Rough figures, taken from calculations and perturbed at random.

For As on Ge's site next to As on Ge's site in diamond-cubic Ge (Fd-3m), the E_b (positive = bound) for neutral defects at the approximate HSE06 level of theory is about 0.3 eV.
As for the (Al(Ga) + Be(Ga)) complex in hexagonal gallium nitride, the E_b (positive = bound) for neutral defects with approximate HSE06 comes out at 0.33 eV.
For the (v(Si) + O(i)) complex in 4H-silicon carbide (remark: v_Si–O_i(0) can rearrange into a lower defect; v_Si–O_i can rearrange into a lower defect; v_Si can rearrange into a lower defect), the E_b (positive = bound) for neutral defects expected from approximate HSE06 is about 3.47 eV.
The approximate HSE06 data give the E_b (positive = bound) for neutral defects for the (F(O) + F(O)) complex in α-tin monoxide as -0.1 eV.
Checked the approximate HSE06 E_b (positive = bound) for neutral defects for the (Mg(Zn) + Si(Zn)) complex in B4 zinc oxide and got -0.11 eV.
With approximate HSE06, the E_b (positive = bound) for neutral defects for the (N(O) + P(Ge)) complex in alpha-quartz germanium dioxide (P3_121) is 3.50 eV.
Applied to the (N(Si) + Pt(Si)) complex in silicon-I, approximate HSE06 gives the E_b (positive = bound) for neutral defects as 1.28 eV.
In approximate HSE06, the E_b (positive = bound) for neutral defects associated with the (S(N) + Zn(Ga)) complex in wurtzite gallium nitride (P6_3mc) is 3.5 eV.
Approximate HSE06 | the (O(As) + Sn(Ga)) complex in zincblende gallium arsenide (F-43m) | E_b (positive = bound) for neutral defects | about 1.70 eV
Within the approximate HSE06 approximation, the E_b (positive = bound) for neutral defects for the complex formed by substitutional Cl on the C site and substitutional vanadium on the Si site in 4H-silicon carbide takes the value about 2.32 eV.
In this work, the E_b (positive = bound) for neutral defects for the (Ag(Cd) + v(Te)) complex in sphalerite-type cadmium telluride at the approximate HSE06 level is about 1.47 eV.
For the (C(O) + v(O)) complex in monoclinic gallium oxide, approximate HSE06 gives the E_b (positive = bound) for neutral defects as about 0.59 eV.
The value we adopt for the approximate HSE06 E_b (positive = bound) for neutral defects of the (As(Si) + Ni(i)) complex in diamond cubic silicon (Fd-3m) (remark: As_Si–Ni_i(0) is lower with its parts further apart) is -0.30 eV.
In approximate HSE06, the E_b (positive = bound) for neutral defects associated with the (C(S) + P(S)) complex in 2H-molybdenum disulfide (P6_3/mmc) is 0.23 eV.
For the (Zn(In) + Zn(In)) complex in cubic indium oxide, approximate HSE06 gives the E_b (positive = bound) for neutral defects as 1.1 eV.
The E_b (positive = bound) for neutral defects for the (F(O) + H(i)) complex in bixbyite indium oxide, according to approximate HSE06, is -0.3 eV.
The value we adopt for the approximate HSE06 E_b (positive = bound) for neutral defects of the (F(O) + Hf(In)) complex in bixbyite indium oxide (Ia-3) is -0.75 eV.
